These calculated values have been blurred a little, so none is exact.

For the bulk-to-interface segregation energy ΔE_seg (GaAs bulk reference) for germanium substituted for aluminum or gallium at the interface between Al0.25Ga0.75As and the GaAs(001) substrate (1.56×10¹⁴ per cm²), the approximate r²SCAN value is about -0.06 eV.
The approximate r²SCAN with HSE06 band edges value of the barrier height Φ_Bn for TiSi on H-terminated diamond(110) (remark: this method failed its lab check) is 4.9 eV.
For Y on the Al site complexed with Ti on the Al site in corundum (Al2O3), the approximate HSE E_b for neutral pair from neutral constituents (positive means attraction) is about 0.01 eV.
Our approximate HSE estimate of the (2+/0) thermodynamic transition level above the valence band edge for Al on Si's site next to F on C's site in 4H-SiC (P63mc) is about 1.90 eV.
In the approximate r²SCAN (VASP, relaxed) description of Ga for Si in plane 4 (site 2, with 2 Ge and 2 Si as neighbours) at a contact of amorphous Ni0.50(Si,Ge)0.50 on Si0.5Ge0.5, sample 1, the segregation energy ΔE_seg vs. bulk is -0.24 eV.
For a-Dy0.8Hf0.2O1.6 deposited on 4H-SiC (remark: a learned potential made the glass; 4f levels left out), the approximate r²SCAN with hybrid band edges hole tunneling barrier is about 2.11 eV.
The approximate HSE06 + SOC result for the conduction-band offset (Ge minus Al0.875Ga0.125P0.75Sb0.25) of the Al0.875Ga0.125P0.75Sb0.25–Ge heterointerface on GaAs(110) (remark: this method failed a lab check: barrier for electrons) is about 0.5 eV.
